Estimates, from a fitted model

KSnCl3 is known to have a room-temperature ML-estimated conductivity effective mass of electrons of 1.1 m₀.